ML-DFT-r2SCAN gives the Mg3La/GaAs (100) contact an energy per unit interface area of -1.19 J m-2. ML-DFT-r2SCAN gives the PdH/Si (111) contact, with interfacial Li an energy per unit interface area of -1.06 J m-2. ML-DFT-r2SCAN gives the ErSi/AlGaSb2 (001) contact an energy per unit interface area of 0.28 J m-2. ML-DFT-r2SCAN gives the Ta/4H-SiC (000-1) contact an energy per unit interface area of 0.96 J m-2. ML-DFT-r2SCAN predicts that the Sc5Si3/ZnO (10-10) contact has an energy per unit interface area of -3.68 J m-2. ML-DFT-r2SCAN gives the VPt2/6H-SiC (000-1) contact an energy per unit interface area of 1.11 J m-2. ML-DFT-r2SCAN predicts that the ZrMo2/4H-SiC (000-1) contact has an energy per unit interface area of 0.51 J m-2. ML-DFT-r2SCAN predicts that the InP3/Cd2SeTe (110) contact has an energy per unit interface area of 0.74 J m-2.